compound; method; remark; result
InₓAl₁₋ₓP (x = 0.75)–Hg₀.₃₁₂₅Zn₀.₃₁₂₅Mg₀.₃₇₅Se heterointerface on InAs(001); ML-HSE06 + spin-orbit coupling; this method failed a lab check; hole barrier from In₀.₇₅Al₀.₂₅P into Hg₀.₃₁₂₅Zn₀.₃₁₂₅Mg₀.₃₇₅Se 0.4 eV
GaSb/In0.375Al0.625As0.875Sb0.125 on GaAs0.0625Sb0.9375(001); ML-HSE06 + spin-orbit coupling; this method failed a lab check; hole barrier from GaSb into In₀.₃₇₅Al₀.₆₂₅As₀.₈₇₅Sb₀.₁₂₅ 0.6 eV